Estimates, from a fitted model

ML-estimated fundamental band gap [electron volts]:
sodium strontium barium antimonide (NaSr0.22Ba0.78Sb): 1.06
rubidium gallium silver sulfide (Rb2GaAg2S4): 2.80
NaCs2Bi0.1Au0.9Br6: 1.45
SrCl0.98I0.02F: 7.77
Cd0.2Al0.4Sb0.8Te0.6: 0.97
NAl0.94Ta0.06B14: 1.73
Be4Sb3: 0.66
In0.97B0.03N: 0.92
SnGeO4: 3.98
FeBi2H15C5Cl4: 2.32
neodymium lanthanum oxide (Nd0.06La1.94O3): 5.39
H22Mn5O26V4: 2.42
Y(KSe)3: 2.62
lithium indium silver sulfide (Li0.05InAg0.95S2): 1.96
Ba3Cs2P4S14: 3.57
strontium lead fluoride (Sr0.1Pb0.9F2) (#225): 5.64
cadmium silver tin sulfide (CdAg2SnS4): 1.82
europium erbium potassium selenide (EuErKSe3): 2.07
BaGeNa2STe3: 1.67
gallium aluminum arsenide (Ga0.05Al0.95As): 2.24
CoS5Se2: 1.72
cesium lanthanum silver sulfide (Cs4La9Ag3S17): 2.72
BaP4Pb9S20Sn2: 2.08
CuLi0.5Na0.5O4V (Imma): 2.08